Machine-learning estimates for materials that may not exist (not simulated directly)

With ML-r2SCAN+rVV10, we obtain for amorphous Y/Ti-doped SiO2 (8 cation % Y and 6 cation % Ti) (remark: a learned potential made the glass) a formation energy relative to the pure elements of -3.06 eV/atom.